Machine-learning estimates for known or invented materials (not first-principles results).

CoSi2(111) contact to 1L-Bi2Se3 | ML-r2SCAN+rVV10 | work of separation without relaxation 0.40 J m⁻²
Pu6CuO12 in R-3 | ML-r2SCAN | shear modulus 55 GPa
V(110) on a ScPO4(100) substrate | ML-r2SCAN+rVV10 (remark: this method failed a lab check) | work of separation (WoS) 1.43 J m⁻²
sulfur in platinum at 700 K | ML-r2SCAN | grain boundary segregation free energy -1.18 eV
Au5Cu2La5(10-1) in C2/m | ML-r2SCAN | specific surface energy 0.88 J m⁻²
Li2LuBO4 in P-3m1, Si on B's site | ML-HSE06 (remark: further charges may be stable) | charge-state transition level (1+/0) referenced to the VBM 3.85 eV
YPd2Ag in Fm-3m | ML-r2SCAN | bulk resistivity at room temperature 9.4 micro-ohm cm
PtPdSrAs2 in Pnnm | ML-r2SCAN+rVV10 | plasma energy 3.81 eV
VTa7O20(110) in Immm | ML-r2SCAN | IP 7.11 eV
amorphous Si42Ti34Y13Sr11 oxide | ML-r2SCAN (remark: a learned potential made the glass) | predicted band gap including tail states 3.32 eV
GeN(11-22) in P63/mmc | ML-r2SCAN+rVV10 | IP 5.34 eV
a-(SiO2)0.515(P2O5)0.17(SrO)0.316 | ML-r2SCAN+rVV10 (remark: a learned potential made the glass) | formation energy -2.93 eV per atom
HfSi2(021) grown on Bi2Se3(0001) | ML-r2SCAN+rVV10 (remark: this method failed a lab check) | work of interfacial separation 0.47 J m⁻²
In9YB2Se18 in P-1 | ML-r2SCAN+rVV10 | predicted band gap Eg 0.96 eV
4H-SiC with an a-Al0.6Ti0.4O1.7 overlayer | ML-r2SCAN with hybrid band edges (remark: a learned potential made the glass; this method failed a lab check) | conduction band offset of Al0.6Ti0.4O1.7 with respect to 4H-SiC 0.12 eV
GaPt3Mn(411) in Immm | ML-r2SCAN | specific surface energy 1.50 J m⁻²
Rb2CrO2F4 in Ama2 | ML-r2SCAN | effective mass of electrons 24.8 m₀
cadmium sulphide in F-43m, Mg incorporated on the Cd sublattice | ML-r2SCAN with HSE06 band edges (remark: further charges may be stable) | charge-state transition level (1+/0) referenced to the VBM 0.01 eV
largely disordered Pb3Zr on top of a-Al2O3 | ML-r2SCAN (remark: a learned potential made the glass) | ideal work of separation with unrelaxed surfaces 0.74 J m⁻²
Ag5Ni5Ga12Mg2 in P-1 | ML-r2SCAN | shear modulus 37.5 GPa
C7H8PClN2 in P-1 | ML-r2SCAN+rVV10 | valence-band hole effective mass 8.0 m₀
MgBeSe2 in I-42d, Pd on Mg's site | ML-r2SCAN with HSE06 band edges (remark: further charges may be stable) | charge-state transition level (0/1−) referenced to the VBM 1.93 eV
Pd(100) contact to 1L-BiOCl | ML-r2SCAN+rVV10 with HSE06 band edges (remark: this method failed a lab check) | φBn 0.01 eV
Nb(100) grown on Bi2Te3(0001) | ML-r2SCAN+rVV10 (remark: this method failed a lab check) | work of interfacial separation 2.43 J m⁻²
OsRu on top of a-HfO2 | ML-r2SCAN (remark: a learned potential made the glass; this method failed a lab check) | eWF 4.41 eV
Cs3InAs2 in Ibam, temperature: 300 | ML-r2SCAN+rVV10 | lattice contribution to the thermal conductivity at 300 K (directional average, single isotope per element, r2SCAN + BTE) 0.50 W/mK
Cu(001) on ZnWO4(010) (wolframite structure) | ML-r2SCAN+rVV10 with HSE06 band edges | φBn 0.53 eV
a-Si39As23Te21Se17 (at.%) | ML-r2SCAN+rVV10 (remark: a learned potential made the glass) | density (d) 3.92 g/cm3
AlIn3Sb4(211) in P-43m | ML-r2SCAN+rVV10 | specific surface energy 0.71 J m⁻²
erbium bismuthide in P4/mmm | ML-r2SCAN+rVV10 | plasma energy 4.66 eV
MgCu4Ge4Au in P4/mmm | ML-r2SCAN | bulk modulus B 100 GPa
Ga2AlScN4 in P4/mbm | ML-r2SCAN+rVV10 | bulk modulus B 191 GPa